{"formula": "orthorhombic CaRhAg intermetallic", "sg": "No. 74", "xc": "ML-r2SCAN", "Poisson's ratio": 0.328}
{"formula": "GaAs₀.₃₁₂₅Sb₀.₆₈₇₅–In₀.₈₁₂₅Al₀.₁₈₇₅As₀.₇₅Sb₀.₂₅ heterointerface, (110) orientation, at the in-plane lattice constant of Hg₀.₀₆₂₅Cd₀.₉₃₇₅Se", "xc": "ML-HSE06 + SOC", "predicted energy gap of In₀.₈₁₂₅Al₀.₁₈₇₅As₀.₇₅Sb₀.₂₅ [eV]": 0.391}
{"formula": "monoclinic Ba₂SiP₆", "sg": "No. 11", "xc": "ML-r2SCAN", "ρ [g/cm^3]": 3.51}
{"formula": "Sr2Ir2In3", "sg": "C2/m", "xc": "ML-r2SCAN", "ρ × λ (best axis) [×10⁻¹⁶ Ω m²]": 17.6}